Predictions of a model fitted to DFT (not simulated directly)

ML-r²SCAN predicts that LaGa2O4F in Pbca has a mean sound speed of 3.40 km/s.
ML-r²SCAN gives SrNi3As3 in Pm-3n a mean sound speed of 1.93 km/s.
ML-r2SCAN+rVV10 gives Ba3Sn2Sb4 in C2/m a mean sound speed of 1.74 km/s.
ML-r²SCAN gives SrPtAl2Ge in I4mm a mean sound speed of 3.01 km/s.
ML-r²SCAN predicts that Zr5N4 in I4/m has a mean sound speed of 4.55 km/s.
ML-r2SCAN+rVV10 gives CaV2ZnF14 in C2/m a mean sound speed of 2.24 km/s.
ML-r2SCAN+rVV10 predicts that C14H6In2K2O18 in P-1 has a mean sound speed of 2.64 km/s.
ML-r²SCAN gives Nb7InGa2RuAu in C222 a mean sound speed of 3.13 km/s.
ML-r²SCAN gives Ba2Al2CrGaF4 in P4/mmm a mean sound speed of 3.08 km/s.
ML-r2SCAN+rVV10 predicts that SrAgBiTe3 in P21/m has a mean sound speed of 1.79 km/s.
ML-r²SCAN gives La2ScGa6Fe2Sn2 in C2/m a mean sound speed of 2.71 km/s.
ML-r²SCAN gives Ba4AgGa3 in Pm a mean sound speed of 1.51 km/s.
ML-r²SCAN predicts that ScPdGa6 in P4/mmm has a mean sound speed of 1.90 km/s.
ML-r²SCAN predicts that FeNiSb in F-43m has a mean sound speed of 2.85 km/s.
ML-r²SCAN predicts that ordered Ta0.25Nb0.75ZnGeAu in Pmn21 has a mean sound speed of 2.42 km/s.
ML-r²SCAN predicts that Mg4TaSc3Cl8 in R-3m has a mean sound speed of 2.75 km/s.